Machine-learning estimates, not calculations

Calculations on P63/mmc Ru(0001) on P4132 Mo3Al2C(100) with ML-estimated r²SCAN+rVV10 yield a work of separation per unit area of 4.6 J m-2.